## PrSeF in P4/nmm, (100) surface, from the bulk band edges
ML-HSE06 hybrid DFT results
remark: 4f levels left out
VBM depth below vacuum: 5.6 eV

## CsTe2S4 in P21/c, (102) surface, from the bulk band edges
ML-HSE06 hybrid DFT results
VBM depth below vacuum: 5.0 eV

## Ba2GeO4 in Pna21, (210) surface, from the bulk band edges
ML-HSE06 hybrid DFT results
VBM depth below vacuum: 6.5 eV

## (2-1-12)-oriented SrHfTeO<sub>6</sub> surface in P312, trigonal, from the bulk band edges
ML-r2SCAN meta-GGA results
VBM depth below vacuum: 7.3 eV

## (100)-oriented Na<sub>3</sub>AlS<sub>3</sub> surface in P2<sub>1</sub>/c, monoclinic, from the bulk band edges
ML-HSE06 hybrid DFT results
VBM depth below vacuum: 5.4 eV

## (10-1)-oriented C<sub>7</sub>H<sub>6</sub>CuMo<sub>2</sub>N<sub>4</sub>O<sub>7</sub> surface in P-1, triclinic, from the bulk band edges
ML-r2SCAN meta-GGA results
VBM depth below vacuum: 6.5 eV

## (100)-oriented vanadium monoxide surface in Cmcm, orthorhombic, from the bulk band edges
ML-HSE06 hybrid DFT results
VBM depth below vacuum: 2.9 eV

## (210)-oriented high-pressure cubic palladium(II) fluoride surface, from the bulk band edges
ML-HSE06 hybrid DFT results
VBM depth below vacuum: 7.7 eV